Estimates, from a fitted model

For each compound: ML-estimated polycrystalline bulk modulus [GPa]; ML-estimated highest zone-center phonon frequency [meV]
Sc₆Te₀.₉₇Se₀.₀₃O₁₂ = 185 96
Nd₂Pt₂S₆.₄₄O₀.₅₆ = 87 57
Te₁₈O₄₉ = 66 100
CoSb₆Sr₃ = 46.5 27
Y3Ag2PSe8 = 54 44
AlAuBr₆ = 9.5 52
RuH = 261 100
Pr3Y11S21 = 76 44
TeP₂ = 27.2 57
FeNiRuCl (P63/mmc) = 86 40
Al₂LaPt₂ (I4/mmm) = 124 38
VClO4 = 20.8 130
In2PdS4 (Fddd) = 45.7 46
Cd0.88Cu0.12S = 63 39
Ge₂S = 34.2 40
BaAl4CdSi2O12 = 127 130
YAgO₂ = 116 74
Ti(WO₄)₂ = 79 130
P₅S₂ = 13.6 72
Cr2O4Ti = 145 84
Nb₂H = 178 130
Tl₁.₇Cd₀.₃Mn₂O₇ = 196 87
Mg₄Ga₂Se₃S₄ = 46.5 52
Fe0.94Ni0.06 = 152 39
Li(TbN₃)₄ = 97 210
Be₃Fe₂Si₆O₁₈ = 142 150
Ti0.49V0.51 = 122 34
Ba₀.₉₂Ni₄Sb₈.₄Sn₃.₆ = 78 25
Pr₃Co₈Al₄ = 101 41
SrLa₂Al₃PO₁₁ = 133 130
Ba₂CrSbO₆ = 141 91
Ca₂GaBrO₃ = 76 92